Predictions of a model fitted to DFT for known or invented materials (not simulated directly):

With ML-r2SCAN meta-GGA, we obtain for a (11-20)-oriented trigonal BiZrNbO6 surface in P-31c a surface energy of 0.70 J/m2.
Calculations on rhombohedral Al8Cu5Si2Ag5 in R-3m with ML-r2SCAN meta-GGA yield a plasma frequency of 5.32 eV.
Calculations on Ir2AuGa2 in P4/mbm with ML-r2SCAN, quasi-harmonic to first order yield a mean linear thermal expansion at 300 K by r2SCAN of 11.0 10⁻⁶/K.
With ML-r2SCAN+rVV10, we obtain for non-crystalline Ga0.89Si0.11O1.55 (remark: a learned potential made the glass) a density of 4.84 g/cm³.
With ML-r2SCAN+rVV10, we obtain for a (0001)-oriented rhombohedral Sr2NiGa surface in R3m a surface energy of 0.34 J/m2.
With ML-r2SCAN+rVV10, we obtain for Im-3m Ra(110) on P-3m1 CaMg2N2(0001) (remark: this method failed a lab check) a work of separation of 0.41 J/m².
Calculations on orthorhombic ordered MnSn0.5Si0.5O3 in Pna2_1 with ML-r2SCAN+U yield a bulk modulus of 131 GPa.
With ML-r2SCAN meta-GGA, we obtain for monoclinic CaYSi in C2/m a predicted band gap of 0.00 eV.
Calculations on a neutral vacant palladium site (Va_{Pd}) in hexagonal Hf6ZrPd2 in P-62m (at the Pd-rich extreme) with ML-r2SCAN+rVV10 yield a defect formation energy of 2.79 eV.
With ML-r2SCAN meta-GGA, we obtain for a (1 1 -1)-oriented monoclinic Ge2TaO6 surface in P2_1/c a surface energy of 0.60 J/m2.
Calculations on Cd(0001)/ZnTiO3(10−14) with ML-r2SCAN+rVV10 (remark: this method failed a lab check) yield a work of separation of 0.55 J/m².
Calculations on an Ir(111) contact to single-layer WSSe (Se side down) with ML-r2SCAN+rVV10 yield a unrelaxed work of separation of 0.98 J/m².
Calculations on Ac3In3As4 in I-43d with ML-r2SCAN, quasi-harmonic to first order yield a mean linear thermal expansion at 300 K by r2SCAN of 15.2 10⁻⁶/K.
With ML-HSE06 hybrid DFT, we obtain for cadmium-site indium (In_{Cd}) in trigonal ordered Hg0.5Cd0.5Te in P3m1 (remark: further charges may be stable) a transition level above valence band (+1/0) of 0.62 eV.
With ML-r2SCAN meta-GGA, we obtain for a (1 0 1)-oriented orthorhombic Rh2V3Si4 surface in Pnma a work function of 4.55 eV.
With ML-r2SCAN+rVV10 with HSE06 band edges, we obtain for Pd(100) [Fm-3m] deposited on Bi2Te3(0001) [R-3m] (remark: this method failed a lab check) an electron barrier of -0.45 eV.
With ML-HSE06 + SOC, we obtain for the GaN/In0.3125Al0.5625Ga0.125N interface on a (0001) ZnO substrate (remark: this method failed a lab check) a hole barrier from the first layer into the second of 0.04 eV.
With ML-r2SCAN meta-GGA, we obtain for monoclinic ScZn5 in C2/m a bulk modulus of 90 GPa.
Calculations on a Pd(111) contact to single-layer MoS2 with ML-r2SCAN+rVV10 yield a unrelaxed work of separation of 1.46 J/m².
With ML-r2SCAN meta-GGA, we obtain for amorphous K26Nb52Se22 (remark: a learned potential made the glass) a static dielectric constant of 15.5.
Calculations on the (001) surface of Sr4PtBO3Br in P4/nmm with ML-DFT-LDA yield a work function of 2.92 eV.
With ML-r2SCAN+U, we obtain for rhombohedral MnPuO3 in R-3 an energy of formation of -2.85 eV/atom.
Calculations on trigonal SrLaPaRh2 in P-3m1 with ML-r2SCAN meta-GGA yield a plasma frequency of 2.69 eV.
Calculations on a Ni2Si contact on SiGe(100) with ML-r2SCAN with HSE06 band edges (remark: this method failed a lab check) yield an electron barrier of 0.71 eV.